Estimates, from a fitted model

ML-estimated heat of formation [eV per atom]
Na$_{2}$BaS$_{2}$, -1.7
Sr$_{2}$Ni$_{3}$F$_{10}$, -3.0
HgH, 0.18
S$_{4}$Cl$_{3}$, -0.20
Ba$_{13}$Ge, -0.14
CeOF, -4.1
Y4CaC10N18, -0.61
Cs$_{3}$ScBr$_{6}$, -2.1